ML estimates for materials that may not exist (not simulated directly)

| formula | space group | functional | Curie Weiss temperature [K] |
|---|---|---|---|
| GaAsMoO6 | P42nm, #102 | ML-r²SCAN+U | -23 |